Ca₂SiAgPd₈ (Cc) was studied in ML-DFT (r2SCAN), where its plasma frequency equals 3.45 eV. Within ML-r2SCAN+rVV10, SiAgBi₂Pd₂ (Ima2) is found to have a plasma frequency of 4.05 eV.